Estimates from a network trained on simulations for possibly hypothetical materials (not first-principles results)

According to ML-r²SCAN shifted to the HSE06 gap, TeSeO4 (space group Ima2) has a birefringence Δn at long wavelengths of 0.229.
At the ML-r²SCAN shifted to the HSE06 gap level, BaMg7Zr7SnO24 (space group P-4m2) shows a birefringence Δn at long wavelengths of 0.0197.